formula & space group & theory & result \\
\hline
Cd2MgSe3 & Cmc21 & ML-r²SCAN & high-frequency dielectric constant ε$_{∞}$ (r2SCAN) 5.44 \\
Ra3BO4F & I4/mcm & ML-r²SCAN & high-frequency dielectric constant ε$_{∞}$ 3.34 \\